Estimates for ideal, clean interfaces

* cubic RhSi(110)/orthorhombic CaBr2(110) interface: estimated r²SCAN+rVV10 (remark: this method failed a lab check: work of separation) work of separation W_sep 0.3 J/m^2
* tetragonal BiOI(001)/cubic ZnS(110) interface: estimated r²SCAN+rVV10 work of separation W_sep 0.18 J/m^2
* cubic AgCl(100)/cubic MnSe(100) interface: estimated r²SCAN+rVV10 work of separation W_sep 1 J/m^2
* Fd-3m YPt2(100) on P63/mmc Sr(0001): estimated r²SCAN+rVV10 work of separation W_sep 2.21 J/m^2
* I4/m Nb4N5(100) on P63/mmc Er(0001): estimated r²SCAN+rVV10 work of separation W_sep 3.66 J/m^2
* orthorhombic NiFe2O4(100) [spinel (110)]/cubic CdSe(110) interface: estimated r²SCAN+rVV10 work of separation W_sep 1.22 J/m^2
* cubic Th(100)/cubic C(100) interface: estimated r²SCAN+rVV10 (remark: this method failed a lab check: work of separation) work of separation W_sep 4.6 J/m^2
* trigonal TiTe2(0001)/orthorhombic CaSc2O4(001) interface: estimated r²SCAN+rVV10 (remark: this method failed a lab check: work of separation) work of separation W_sep 0.44 J/m^2
* orthorhombic Ti6Ge5(010)/orthorhombic ZrSi2(010) interface: estimated r²SCAN+rVV10 work of separation W_sep 3.1 J/m^2
* rhombohedral CsICl2(12-32)/rhombohedral SmSI(0001) interface: estimated r²SCAN+rVV10 work of separation W_sep 0.14 J/m^2
* hexagonal NbGe2(0001)/tetragonal FePt(001) interface: estimated r²SCAN+rVV10 work of separation W_sep 4.37 J/m^2
* hexagonal CoSn(10-10)/cubic Ag(110) interface: estimated r²SCAN+rVV10 work of separation W_sep 2.55 J/m^2
* cubic Ca(100)/cubic Pd(110) interface: estimated r²SCAN+rVV10 work of separation W_sep 3.79 J/m^2
* TiO2(101) [P42/mnm]/orthorhombic Y3GaO6(110) interface: estimated r²SCAN+rVV10 work of separation W_sep 1.14 J/m^2
* Pm-3m NdHg(110) on Pnma Nb2C(201): estimated r²SCAN+rVV10 work of separation W_sep 2.71 J/m^2
* R-3m CuAlO2(01-12) on P63/mmc K3Bi(10-10): estimated r²SCAN+rVV10 work of separation W_sep 0.47 J/m^2